Fe2O9ScSm3 (space group P-3m1, #164) by ML-r2SCAN+U → shear modulus μ 88 GPa
LaMo3O6 (space group Ia-3) by ML-r2SCAN+U → shear modulus μ 46.8 GPa
Hf4N5Rb (space group R-3m, #166) by ML-r2SCAN+rVV10 → shear modulus μ 109 GPa
Ba2MgPtO6 (space group Fm-3m) by ML-r2SCAN → shear modulus μ 76 GPa